Estimates for ideal, clean interfaces

We ran ML-r2SCAN+rVV10 on P-3m1 NiTe2(0001) on R-3m Bi(01-12) and found that its work of separation is 0.54 J/m2.